Within ML-r2SCAN, AcN (P6_3mc, no. 186) is found to have an electron mass (along c) of 0.266 m_e.

Within ML-r2SCAN+rVV10, Rb2CdGeSe4 (I-42m, no. 121) is found to have an electron mass (along c) of 0.35 m_e.